{"formula": "La2YAu2 intermetallic", "sg": "#127", "xc": "ML-r²SCAN", "ω_p [eV]": 2.8}
{"formula": "La13Ga2 intermetallic", "sg": "#2", "xc": "ML-r²SCAN", "ω_p [eV]": 1.7}
{"formula": "Y7Cd9In2Ag6 intermetallic", "sg": "#183", "xc": "ML-r²SCAN", "ω_p [eV]": 2.6}
{"formula": "Ag3Sb4Te8", "sg": "#12", "xc": "ML-r²SCAN+rVV10", "ω_p [eV]": 3.2}
{"formula": "barium silver selenide (BaAg5Se4)", "sg": "#2", "xc": "ML-r²SCAN+rVV10", "ω_p [eV]": 1.6}
{"formula": "CdGe9Se13", "sg": "P3m1", "xc": "ML-r²SCAN", "ω_p [eV]": 2.0}
{"formula": "Ca8Ag2Pt", "sg": "P3", "xc": "ML-r²SCAN", "ω_p [eV]": 2.4}
{"formula": "promethium germanide (Pm3Ge5)", "sg": "#63", "xc": "ML-r²SCAN", "ω_p [eV]": 3.0}
{"formula": "Ca5PtAg6 intermetallic", "sg": "#109", "xc": "ML-r²SCAN", "ω_p [eV]": 4.4}
{"formula": "Lu9Sc3Sn3Bi8Te", "sg": "#194", "xc": "ML-r²SCAN", "ω_p [eV]": 1.6}
{"formula": "LaTa5V6 intermetallic", "sg": "#71", "xc": "ML-r²SCAN", "ω_p [eV]": 2.7}
{"formula": "AuSb2As", "sg": "#25", "xc": "ML-r²SCAN", "ω_p [eV]": 7.6}
{"formula": "Ca4AgZn2 intermetallic", "sg": "#139", "xc": "ML-r²SCAN", "ω_p [eV]": 4.2}
{"formula": "zirconium iridium silicide (Zr2Ir12Si7)", "sg": "#147", "xc": "ML-r²SCAN", "ω_p [eV]": 1.8}
{"formula": "KLa3Pu3Bi2Te3", "sg": "#189", "xc": "ML-r²SCAN+rVV10", "ω_p [eV]": 1.2}
{"formula": "YSiGeIrRh", "sg": "#129", "xc": "ML-r²SCAN, from the Fermi surface", "average Drude plasma frequency [eV]": 4.2}